| Compound | Space group | Functional | Vibrational contribution to the free energy at 200 K [meV per atom] |
|---|---|---|---|
| V3Zn | No. 62 | ML-r2SCAN meta-GGA | 20.7 |